amorphous Zr0.6P0.4O2.2 on GaN by ML-r2SCAN with hybrid band edges (remark: a learned potential made the glass; this method failed a lab check) => electron barrier 2.5 eV
Bi2O3/GaN interface by ML-r2SCAN with hybrid band edges (remark: a learned potential made the glass; this method failed a lab check) => electron barrier 0.2 eV
Ge0.6Hf0.4O1.4/1L-MoS2 interface by ML-r2SCAN with hybrid band edges (remark: a learned potential made the glass; this method failed a lab check) => electron barrier 1.6 eV
Ta0.9Y0.1O2.4/4H-SiC interface by ML-r2SCAN with hybrid band edges (remark: a learned potential made the glass; this method failed a lab check) => electron barrier 0.3 eV
Ti0.9Sm0.1O1.19N0.51/InP interface by ML-r2SCAN with hybrid band edges (remark: a learned potential made the glass; this method failed a lab check; 4f levels left out) => electron barrier 0.9 eV
Sc0.8N0.2O1.5/1L-MoS2 interface by ML-r2SCAN with hybrid band edges (remark: a learned potential made the glass; this method failed a lab check) => electron barrier 2.3 eV
Zr0.7Mg0.3O1.7/4H-SiC interface by ML-r2SCAN with hybrid band edges (remark: a learned potential made the glass; this method failed a lab check) => electron barrier 0.5 eV
Y0.6B0.4O1.29N0.14/InAlAs2 interface by ML-r2SCAN with hybrid band edges (remark: a learned potential made the glass; this method failed a lab check) => electron barrier 2.1 eV
Al0.9Ti0.1O1.55/4H-SiC interface by ML-r2SCAN with hybrid band edges (remark: a learned potential made the glass; this method failed a lab check) => electron barrier 0.7 eV
amorphous La0.5Si0.5O1.27N0.32 on InGaAs2 by ML-r2SCAN with hybrid band edges (remark: a learned potential made the glass; this method failed a lab check) => electron barrier 3.1 eV
Sc0.9B0.1N/GaN interface by ML-r2SCAN with hybrid band edges (remark: a learned potential made the glass; this method failed a lab check) => electron barrier 0.4 eV
Nb0.6Hf0.4O2.3/GaN interface by ML-r2SCAN with hybrid band edges (remark: a learned potential made the glass; this method failed a lab check) => electron barrier 1.0 eV
Er0.5Si0.5O0.39N0.91/4H-SiC interface by ML-r2SCAN with hybrid band edges (remark: a learned potential made the glass; this method failed a lab check; 4f levels left out) => electron barrier 0.7 eV
Ti0.7Hf0.3O2/1L-MoTe2 interface by ML-r2SCAN with hybrid band edges (remark: a learned potential made the glass; this method failed a lab check) => electron barrier 0.2 eV
MgO/GaSb interface by ML-r2SCAN with hybrid band edges (remark: a learned potential made the glass; this method failed a lab check) => electron barrier 1.8 eV
amorphous P0.7Hf0.3O2.35 on 4H-SiC by ML-r2SCAN with hybrid band edges (remark: a learned potential made the glass; this method failed a lab check) => electron barrier 3.6 eV
Sr2Tm2O5/GaN interface by ML-r2SCAN with hybrid band edges (remark: a learned potential made the glass; this method failed a lab check; 4f levels left out) => electron barrier 1.4 eV
Al0.5Si0.5N1.17/Si interface by ML-r2SCAN with hybrid band edges (remark: a learned potential made the glass; this method failed a lab check) => electron barrier 1.3 eV
amorphous Y0.6Al0.4O1.5 on monolayer MoTe2 by ML-r2SCAN with hybrid band edges (remark: a learned potential made the glass; this method failed a lab check) => electron barrier 2.6 eV
amorphous Ge0.6Zr0.4O2 on Ge by ML-r2SCAN with hybrid band edges (remark: a learned potential made the glass; this method failed a lab check) => electron barrier 2.0 eV
amorphous Ta0.7Hf0.3O2.35 on Ge by ML-r2SCAN with hybrid band edges (remark: a learned potential made the glass; this method failed a lab check) => electron barrier 1.9 eV
amorphous Ho0.6P0.4O1.16N0.5 on 4H-SiC by ML-r2SCAN with hybrid band edges (remark: a learned potential made the glass; this method failed a lab check; 4f levels left out) => electron barrier 1.5 eV
Ti0.9Sm0.1O1.95/GaN interface by ML-r2SCAN with hybrid band edges (remark: a learned potential made the glass; this method failed a lab check; 4f levels left out) => electron barrier 0.7 eV
Hf0.8Mg0.2O1.1N0.47/1L-WSe2 interface by ML-r2SCAN with hybrid band edges (remark: a learned potential made the glass; this method failed a lab check) => electron barrier 1.6 eV
Sc0.5Sm0.5O1.29N0.14/GaN interface by ML-r2SCAN with hybrid band edges (remark: a learned potential made the glass; this method failed a lab check; 4f levels left out) => electron barrier 1.4 eV
Ga0.8Sr0.2O1.4/1L-MoSe2 interface by ML-r2SCAN with hybrid band edges (remark: a learned potential made the glass; this method failed a lab check) => electron barrier 0.8 eV
Si0.8Er0.2O1.9/1L-MoS2 interface by ML-r2SCAN with hybrid band edges (remark: a learned potential made the glass; this method failed a lab check; 4f levels left out) => electron barrier 2.9 eV
Al0.8Pr0.2O1.5/1L-WSe2 interface by ML-r2SCAN with hybrid band edges (remark: a learned potential made the glass; this method failed a lab check; 4f levels left out) => electron barrier 1.9 eV
amorphous B2O3 on monolayer MoS2 by ML-r2SCAN with hybrid band edges (remark: a learned potential made the glass; this method failed a lab check) => electron barrier 3.8 eV
Al2Ti2O7/1L-MoSe2 interface by ML-r2SCAN with hybrid band edges (remark: a learned potential made the glass; this method failed a lab check) => electron barrier 0.6 eV
Mg2Sc2O5/Ge interface by ML-r2SCAN with hybrid band edges (remark: a learned potential made the glass; this method failed a lab check) => electron barrier 2.7 eV
amorphous Ta0.9Sc0.1O2.4 on monolayer MoSe2 by ML-r2SCAN with hybrid band edges (remark: a learned potential made the glass; this method failed a lab check) => electron barrier 0.8 eV